Machine-learning estimates, not calculations

ML-predicted r²SCAN+rVV10 gives Au(111) on ZrO2(101) (tetragonal zirconia structure) (remark: this method failed a lab check: a work of adhesion's change between two substrates) an ideal work of separation (W_sep) of 0.7 J/m2. ML-predicted r²SCAN+rVV10 gives Al(001) on top of Ti₂N(110) (remark: this method has passed no lab check, and failed one on pairs that react) an ideal work of separation (W_sep) of 3.2 J/m2. ML-predicted r²SCAN+rVV10 gives a film of P3̄m1 Ac₂O₃(011̄1) on P6₃mc ZnO(112̄0) a separation work of 1.7 J/m2. ML-predicted r²SCAN+rVV10 predicts that Pm-3m BaNbO3(110) on Cmcm YGe(111) has a separation work of 1.5 J/m2. ML-predicted r²SCAN+rVV10 gives CuPd(110) on Al-ended Nb2AlC(0001) (211 MAX structure) (remark: this method has passed no lab check, and failed one on pairs that react) an ideal work of separation (W_sep) of 4.2 J/m2. ML-predicted r²SCAN+rVV10 predicts that a film of Pm3̄m VTc(100) on Fd3̄m LuIr₂(111) has a separation work of 5.2 J/m2. ML-predicted r²SCAN+rVV10 gives a film of Pm3̄m SrTiO₃(100) on I4̄2m Cu₂WS₄(001) a separation work of 0.5 J/m2. ML-predicted r²SCAN+rVV10 gives a film of Cmcm ZrSi₂(010) on Fm3̄m LiI(100) (remark: this method failed a lab check: work of separation) a separation work of 0.7 J/m2. ML-predicted r²SCAN+rVV10 predicts that a film of Pm3̄m YAg(100) on P6₃/mmc GaS(0001) (remark: this method failed a lab check: work of separation) has a separation work of 1.1 J/m2. ML-predicted r²SCAN+rVV10 predicts that CuAu(101) on top of YVO₄(100) (remark: this method failed a lab check: a work of adhesion's change between two substrates) has an ideal work of separation (W_sep) of 0.7 J/m2. ML-predicted r²SCAN+rVV10 predicts that a film of R3̄m Bi₃Se₄(0001) on C2/m NbTe₂(201̄) has a separation work of 0.3 J/m2. ML-predicted r²SCAN+rVV10 predicts that a film of R3̄m PdCoO₂(011̄5) on Fm3̄m KCl(100) (remark: this method failed a lab check: work of separation) has a separation work of 0.6 J/m2.